Estimated by a model fitted to DFT

With ML-r2SCAN+rVV10, we obtain for Pnma ThS2(100) on F-43m InAs(100) an ideal work of separation (W_sep) of 1.4 J m⁻².
Calculations on tetragonal GeO2(110) on top of trigonal MgI2(0001) with ML-r2SCAN+rVV10 yield an ideal work of separation (W_sep) of 0.2 J m⁻².
Calculations on Ag(111) on TiSi(210) (FeB structure) with ML-r2SCAN+rVV10 (remark: this method has passed no lab check, and failed one on pairs that react) yield a separation work of 2 J m⁻².
With ML-r2SCAN+rVV10, we obtain for rhombohedral KLaO2(10-14) on top of tetragonal CuInS2(110) an ideal work of separation (W_sep) of 0.7 J m⁻².